ML estimates for real and hypothetical materials:

[ML-r²SCAN] V2RhIr9 (P4/mmm, #123): reflectance at a wavelength of 550 nm = 72 %
[ML-r²SCAN] CaZn3Si4O12 (P-1, #2): band gap pressure coefficient = 31 meV/GPa
[ML-r2SCAN+rVV10] ordered Ba0.5Sr0.5RuO4 (I4cm, #108): vibrational energy at 0 K = 59 meV/atom
[ML-r2SCAN+U shifted to the HSE06 gap] ZnMnWO6 (P4_2nm, #102): birefringence Δn at 589 nm = 0.11